a-Se-Te-Si (31 at.% Te and 15 at.% Si, balance Se) was studied in ML-r²SCAN (remark: a learned potential made the glass), where its ε(0) equals 13.2. I4/mmm NbPd3(112) on Pna21 CdP2(100) was studied in ML-r²SCAN+rVV10 with HSE06 band edges (remark: this method failed a lab check), where its φBn equals 0.97 eV. Within ML-r²SCAN, the (114) face of Eu4H9 [No. 139] is found to have a specific surface energy of 0.65 J m⁻². Within ML-r²SCAN, LiAg4F5 [No. 156] is found to have a Drude plasma frequency of 1.22 eV.